Surrogate-model predictions

| Compound | Space group | Case | Functional | Remark | Result |
|---|---|---|---|---|---|
| tetragonal SrTiO3 | - | Mg on the Sr sublattice paired with the Fe_Ti substitutional defect at nearest-neighbour distance | ML-predicted HSE06 | shallow levels aren't counted | ε(+1/-1) referenced to the valence band edge 0.91 eV |
| 4H-SiC | - | As on C's site next to N on C's site | estimated HSE06 | shallow levels aren't counted | location of ε(+2/0) above the valence band edge 2.73 eV |
| α-quartz SiO2 | - | nearest-neighbor pair of phosphorus substituting for oxygen and hafnium on the silicon site | ML-estimated HSE06 | shallow levels aren't counted | ε(+4/+3) − E_V 0.49 eV |
| 2H-WS2 | P63/mmc | empty W lattice site immediately neighbouring interstitial Mn | ML-HSE06 | shallow levels aren't counted | thermodynamic -1/-2 level above the valence band 1.49 eV |
| zinc-blende SiGe | - | Lu_Si-C_i pair, an ordered alloy | ML-HSE06 | shallow levels aren't counted | position of the 0/-1 level above the VBM 0.47 eV |
| β-Si3N4 | - | one Zr atom in place of a host Si atom as a nearest neighbour of the Lu_Si substitutional defect | surrogate HSE06 | shallow levels aren't counted | +1/0 charge-state transition energy above the VBM 0.31 eV |
| m-HfO2 | - | Ba_Hf-Cu_Hf complex | ML-estimated HSE06 | shallow levels aren't counted | 0/-1 charge-state transition energy above the VBM 0.89 eV |
| anatase TiO2 | - | complex of the Cr interstitial and a single Mn atom replacing Ti at nearest-neighbour separation | surrogate HSE06 | shallow levels aren't counted | +2/+1 ionization level above the VBM 2.18 eV |